{"compound": "ZnNi2ZrO6", "space_group": "R3", "method": "ML-r²SCAN+U", "electron density of states mass [m_e]": 4.0}